| Formula | Theory | γ_int [J/m²] |
|---|---|---|
| scandium diboride/O-terminated diamond (100) Schottky junction | ML-DFT (r2SCAN) | -4.85 |